The numbers that follow are not calculations or measurements: all are machine-learned estimates of what the specified method would give. Some random noise has been added.

We consider Ir(001) on B-type pentoxide-type Ta2O5(110) with Mn at an areal density of 9.5 nm^-2 between them (remark: this method failed a lab check: a work of adhesion's change between two substrates), for which the estimated r2SCAN+rVV10 work of separation after relaxation is 3.0 J/m².
Turning to an interstitial Cl atom in the first coordination shell of Nb on the Ge sublattice in Ge (Fd-3m), the estimated HSE06 complex binding energy (sum of the two neutral formation energies minus that of the neutral pair) amounts to 2.0 eV.
The value we adopt for the estimated r2SCAN segregation energy of one Na atom in an interstitial position at the Pd2Ge/Si(111) interface (remark: an idealized interface) is about -1.3 eV.
The estimated HSE06 prediction for the complex binding energy (sum of the two neutral formation energies minus that of the neutral pair) of substitutional Sr paired with a single vacancy at nearest-neighbour distance in germanium is about 2.37 eV.
This section concerns the defect in germanium made by adding interstitial Cu to a vacancy with two Zn on neighbouring lattice sites, whose attachment energy (one extra neutral interstitial joining a neutral cluster, positive if bound) in estimated HSE06 is 2.3 eV.
